Surrogate-model predictions

Crystal  Functional  Remark  Result
YScO3(100) covered by NbRh3(110)  estimated r2SCAN+rVV10  this method failed a lab check: work of separation  work per unit area to separate the interface into two free surfaces 2.36 J/m2
NdTe(100) covered by HfW2(110)  estimated r2SCAN+rVV10  -  work per unit area to separate the interface into two free surfaces 2.38 J/m2
RbLuO2(10-14) covered by ThNi2(10-11)  estimated r2SCAN+rVV10  this method failed a lab check: work of separation  work per unit area to separate the interface into two free surfaces 0.98 J/m2
RuAs2(010) covered by Pt2Si(101)  estimated r2SCAN+rVV10  this method failed a lab check: work of separation  work per unit area to separate the interface into two free surfaces 1.88 J/m2
Au(001)/baryte-structured BaSO4(100)  estimated r2SCAN+rVV10  this method failed a lab check: a work of adhesion's change between two substrates  reversible work per unit area to separate the interface into two free surfaces 0.43 J/m2
C2/c ZrMo2O8(20-1) on P63/m PrBr3(10-10)  estimated r2SCAN+rVV10  -  work per unit area to separate the interface into two free surfaces 0.49 J/m2
rhombohedral Al2O3(0001) covered by Li(110)  estimated r2SCAN+rVV10  this method failed a lab check: work of separation  work per unit area to separate the interface into two free surfaces 2.11 J/m2
Na(110)/In2O3(11−20) (corundum type)  estimated r2SCAN+rVV10  this method failed a lab check: a work of adhesion's change between two substrates  reversible work per unit area to separate the interface into two free surfaces 1.49 J/m2
I-42m Cu2CdSnTe4(001) on F-43m GaSb(110)  estimated r2SCAN+rVV10  -  work per unit area to separate the interface into two free surfaces 0.36 J/m2
LaYO3(100) covered by RhSi(110)  estimated r2SCAN+rVV10  this method failed a lab check: work of separation  work per unit area to separate the interface into two free surfaces 1.54 J/m2
Cu2S(102) covered by ThO2(111)  estimated r2SCAN+rVV10  -  work per unit area to separate the interface into two free surfaces 0.89 J/m2
Pnma TiSi(001) on P4/mmm TiAl(001)  estimated r2SCAN+rVV10  -  work per unit area to separate the interface into two free surfaces 3.81 J/m2
YN(100) covered by RbLaO2(10-14)  estimated r2SCAN+rVV10  -  work per unit area to separate the interface into two free surfaces 0.65 J/m2
Ir(111)/Si3N4(10−10) (α-silicon nitride type)  estimated r2SCAN+rVV10  this method failed its lab check  reversible work per unit area to separate the interface into two free surfaces 2.59 J/m2
Re(0001) on PtCoO2(11−20) (delafossite structure)  estimated r2SCAN+rVV10  this method has passed no lab check, and failed one on pairs that react  reversible work per unit area to separate the interface into two free surfaces 3.16 J/m2
BiTi8O7(010) covered by Pd(100)  estimated r2SCAN+rVV10  -  work per unit area to separate the interface into two free surfaces 3.36 J/m2
Mg2Sn(111) covered by monoclinic MoTe2(001)  estimated r2SCAN+rVV10  this method failed a lab check: work of separation  work per unit area to separate the interface into two free surfaces 0.59 J/m2
Pt2Ge3(100) covered by Sn(100)  estimated r2SCAN+rVV10  -  work per unit area to separate the interface into two free surfaces 2 J/m2
monoclinic MoTe2(001) covered by FePt(101)  estimated r2SCAN+rVV10  -  work per unit area to separate the interface into two free surfaces 1.21 J/m2
SrO2(001) covered by ZnSnP2(110)  estimated r2SCAN+rVV10  -  work per unit area to separate the interface into two free surfaces 0.61 J/m2
ZrNi3(10-10) covered by Pt2Si(112)  estimated r2SCAN+rVV10  -  work per unit area to separate the interface into two free surfaces 3.8 J/m2
RuSb2(110) covered by As(0001)  estimated r2SCAN+rVV10  this method failed a lab check: work of separation  work per unit area to separate the interface into two free surfaces 0.44 J/m2
Lu2Si2O7(110) covered by Ti3O(10-10)  estimated r2SCAN+rVV10  this method failed a lab check: work of separation  work per unit area to separate the interface into two free surfaces 1.67 J/m2
Zn2V2O7(111) covered by β-Co(100)  estimated r2SCAN+rVV10  this method failed a lab check: work of separation  work per unit area to separate the interface into two free surfaces 1.58 J/m2